Surrogate-model predictions

{"formula": "zinc-blende GaP", "sg": "F-43m", "case": "In-on-Ga substitution paired with As occupying one P site at nearest-neighbour distance", "xc": "ML-estimated HSE06", "defect-pair binding energy for As_P(0) + In_Ga(0) → As_P–In_Ga(0) [eV]": -0.03}
{"formula": "β-Si3N4", "case": "Ge on Si's site next to Re on Si's site", "xc": "ML-estimated HSE06", "charge-conserving binding energy for Ge_Si(0) + Re_Si(-1) → Ge_Si–Re_Si(-1) [eV]": 0.09}
{"formula": "zinc-blende GaAs", "case": "Zn at a site normally held by Ga and the Be_i defect side by side", "xc": "estimated HSE06", "binding energy for E_F pinned at the valence band's top [eV]": 0.94}
{"formula": "4H-SiC", "case": "As_C-P_Si complex", "xc": "ML-HSE06", "pair binding energy (As_C(+1) + P_Si(+1) + 2 e⁻ → As_C–P_Si(0)) [eV]": 0.77}
{"formula": "bixbyite In2O3", "case": "V_O-Na_i complex", "xc": "surrogate HSE06", "binding energy (positive if they attract) (between neutral defects) [eV]": -0.03}
{"formula": "zinc-blende CdTe", "case": "zinc in place of one cadmium atom next to a carbon interstitial", "xc": "ML-HSE06", "remark": "shallow levels aren't counted", "+2/0 level, VBM-referenced [eV]": 0.5}
{"formula": "anatase (TiO2)", "case": "P on O's site next to Si on Ti's site", "xc": "surrogate HSE06", "remark": "shallow levels aren't counted", "thermodynamic +5/+3 level above the valence band [eV]": 2.67}
{"formula": "zinc-blende ZnSe", "case": "Ti on the Zn sublattice paired with the Cu interstitial at nearest-neighbour distance", "xc": "ML-estimated HSE06", "binding energy of the complex formed via Ti_Zn(0) + Cu_i(+1) → Ti_Zn–Cu_i(+1) [eV]": 0.36}
{"formula": "ZB InP", "case": "complex of calcium at an indium site and silicon on the phosphorus site", "xc": "ML-estimated HSE06", "remark": "shallow levels aren't counted", "location of ε(+1/0) above the valence band edge [eV]": 0.07}
{"formula": "wurtzite AlN", "case": "complex of Si substituting for Al and interstitial Li", "xc": "ML-estimated HSE06", "binding energy (positive if they attract) (Fermi level at the valence band's top) [eV]": -0.57}
{"formula": "SiGe, ordered as zinc blende (the real alloy is random)", "case": "Sb substituting for Si paired with Se on the Ge site", "xc": "ML-predicted HSE06", "remark": "shallow levels aren't counted", "transition level above valence band (+1/0) [eV]": 0.98}
{"formula": "HfZrO4", "sg": "Pc", "case": "nearest-neighbour configuration of the O interstitial and one Si atom in place of a host O atom, an ordered alloy", "xc": "ML-predicted HSE06", "binding energy of the -4 complex [eV]": 0.16}
{"formula": "bulk 2H-MoS2", "case": "1NN complex of Re at a site normally held by Mo with one Fe atom in an interstitial position", "xc": "estimated HSE06", "binding energy (positive if they attract) (Re_Mo(+1) + Fe_i(+1) → Re_Mo–Fe_i(+2)) [eV]": -0.39}
{"formula": "zircon-type ZrSiO4", "case": "nearest-neighbour configuration of Zn on the Zr sublattice and C on the Si sublattice", "xc": "surrogate HSE06", "binding energy of the neutral pair [eV]": 1.04}
{"formula": "m-HfO2", "case": "one N atom in an interstitial position adjacent to Sc at a site normally held by Hf", "xc": "estimated HSE06", "remark": "shallow levels aren't counted", "0/-2 charge-state transition energy above the VBM [eV]": 2.9}
{"formula": "rhombohedral perovskite LaAlO3", "case": "Ag-on-Al substitution immediately neighbouring a single Ta atom replacing Al", "xc": "estimated HSE06", "remark": "shallow levels aren't counted", "+2/+1 level relative to the VBM [eV]": 0.69}
{"formula": "Ge", "case": "Sb(i) in the +1 charge state, diamond-cubic", "xc": "ML-estimated r2SCAN", "hopping barrier for long-range diffusion [eV]": 1.05}
{"formula": "CuAu-type InGaAs2", "case": "complex of Zn substituting for Ga and interstitial Cr, an ordered alloy", "xc": "ML-HSE06", "remark": "shallow levels aren't counted", "+1/0 ionization level above the VBM [eV]": 0.44}
{"formula": "cubic Sc2O3", "sg": "Ia-3", "case": "interstitial K next to interstitial Ni", "xc": "surrogate HSE06", "energy released by the reaction K_i(+1) + Ni_i(0) → K_i–Ni_i(+1) [eV]": 0.19}
{"formula": "wurtzite ZnO", "case": "complex of a C atom occupying an O site and a Lu atom occupying a Zn site", "xc": "ML-predicted HSE06", "charge-conserving binding energy for C_O(+4) + Lu_Zn(+1) → C_O–Lu_Zn(+5) [eV]": -1.46}
{"formula": "InGaZnO4", "sg": "P2/m", "case": "interstitial Na adjacent to As on the O sublattice, an ordered alloy", "xc": "estimated HSE06", "binding energy (positive if they attract) (As_O(+1) + Na_i(+1) → As_O–Na_i(+2)) [eV]": 0.02}
{"formula": "wurtzite BeO", "case": "first-neighbour pair formed by Hf at a site normally held by Be and In substituting for Be", "xc": "ML-predicted HSE06", "complex binding energy with E_F at the conduction band's bottom [eV]": 0.62}
{"formula": "bulk 2H-WSe2", "case": "Re at a site normally held by W paired with Mo occupying one W site at nearest-neighbour distance", "xc": "ML-predicted HSE06", "binding energy, neutral complex from neutral partners [eV]": -0.12}
{"formula": "wurtzite GaN", "case": "nearest-neighbor pair of a Sb_Ga substitution and substitutional Ag on the Ga sublattice", "xc": "ML-HSE06", "remark": "shallow levels aren't counted", "thermodynamic +1/0 level above the valence band [eV]": 0.92}
{"formula": "zinc-blende AlAs", "sg": "F-43m", "case": "Sc_Al substitution next to a Ni_i interstitial", "xc": "surrogate HSE06", "binding energy (positive if they attract) (Fermi level at the valence band's top) [eV]": 0.19}
{"formula": "α-SnO", "case": "In_Sn-Te_O pair", "xc": "ML-estimated HSE06", "binding energy of the neutral pair [eV]": 0.36}
{"formula": "α-Al2O3", "case": "interstitial Na beside Zn in place of one Al atom", "xc": "surrogate HSE06", "remark": "shallow levels aren't counted", "transition level below conduction band (0/-2) [eV]": 0.27}
{"formula": "zinc-blende GaSb", "case": "I at a Sb site next to Sr substituting for Ga", "xc": "estimated HSE06", "binding energy (positive if they attract) (I_Sb(+2) + Sr_Ga(-1) → I_Sb–Sr_Ga(+1)) [eV]": 0.85}
{"formula": "quartz-type GeO2", "case": "As_Ge-B_Ge pair", "xc": "ML-predicted HSE06", "remark": "shallow levels aren't counted", "transition level above valence band (0/-2) [eV]": 5}
{"formula": "YF3", "sg": "Pnma", "case": "Ca migration by the interstitial mechanism, orthorhombic, charge +2", "xc": "surrogate r2SCAN", "migration barrier [eV]": 1.6}
{"formula": "α-quartz SiO2", "sg": "P3221", "case": "complex of a Re atom occupying a Si site and an O atom at an interstitial site", "xc": "ML-HSE06", "binding energy (positive if they attract) (Re_Si(+1) + O_i(-1) → Re_Si–O_i(0)) [eV]": 3.67}
{"formula": "beta-Ga2O3", "sg": "C2/m", "case": "Ag on Ga's site next to a vacancy of Ga", "xc": "estimated HSE06", "Fermi-level-dependent binding energy at the conduction band's bottom [eV]": -1.44}